None of the values below was calculated or measured; each is a machine-learned estimate of what the named method would yield. Some random noise has been added.

For the relaxed separation energy per unit area for CuZn(110) deposited over F at 8.3 atoms per nm² on CoSi(110) (FeSi type) (remark: not checked against measurements), the ML-estimated r2SCAN value is 0.3 J m⁻².
In ML-estimated r2SCAN, the relaxed film-substrate work of separation associated with In(101) on YF3(111) (β-YF3 type) with S at an areal density of 10.1 nm^-2 trapped beneath the film (remark: not checked against measurements) is 0.29 J m⁻².
Within the ML-estimated r2SCAN approximation, the interfacial work of separation for an overlayer of In(101) on CeO2(111) (fluorite type) with 4.5 B atoms per square nanometre at the buried interface (remark: not checked against measurements) takes the value 0.8 J m⁻².
The ML-estimated r2SCAN+rVV10 prediction for the relaxed work of separation of Zn(0001) in contact with Ti-ended Ti2AlC(0001) (211 MAX type) across an interface containing an amount of Cl equivalent to 0.33 ML (remark: this method has passed no lab check, and failed one on pairs that react) is about 0.9 J m⁻².
For a system consisting of Ru(0001) in contact with BaO-ended BaZrO3(001) (cubic perovskite type) across an interface containing 3.8 atoms of H per square nanometre (remark: this method failed a lab check: a work of adhesion's change between two substrates), the ML-estimated r2SCAN+rVV10 work of separation is about 0.9 J m⁻².
This section concerns an interface holding 12.4 atoms/nm² of B between Rh(111) and SiO2(111) (α-cristobalite structure) (remark: this method failed a lab check: a work of adhesion's change between two substrates), whose work of separation after relaxation in ML-estimated r2SCAN+rVV10 is 1.6 J m⁻².
